# Output of a DFT surrogate

Formula  Space group  Case  Functional  Remark  Result
hexagonal CuSrO2  P6/mmm  -  ML-r2SCAN+U  -  incompressibility 99 GPa
tetragonal Cu2ZnGeTe4 (100) with a monoclinic NdPO4 (001) overlayer, lattice match 2  -  -  ML-r2SCAN+rVV10 with HSE06 band edges  4f levels left out  valence band offset (NdPO4 relative to Cu2ZnGeTe4) -3.74 eV
SrCu4SbP2  P4/mmm  (101) surface  ML-r2SCAN meta-GGA  -  E_surf 0.71 J/m²
Cu (001)–lithium niobate-structured LiTaO3 (10−10) interface  -  -  ML-r2SCAN+rVV10  this method failed a lab check  interface separation energy 0.98 J/m²
tetragonal Re2Sc  I41/amd  -  ML-r2SCAN meta-GGA  -  shear modulus μ 70 GPa
monoclinic Mn2Ca7O10  C2  -  ML-HSE06 hybrid DFT  -  estimated electronic band gap 3.30 eV
Ca4Sn3Ge  Pmm2  (112) surface  ML-r2SCAN meta-GGA  -  vacuum work function 3.68 eV
H in Ru at 700 K  -  -  ML-r2SCAN meta-GGA  -  grain boundary segregation free energy -0.49 eV